| formula | symmetry | method | elastic modulus [GPa] |
|---|---|---|---|
| Ni2 O5 P1 | I4₁/amd | ML-r²SCAN+U | 201 |